Zn₃PtLa₂ (Pmm2) by ML-r2SCAN => real part of the dielectric constant at a wavelength of 633 nm -9.9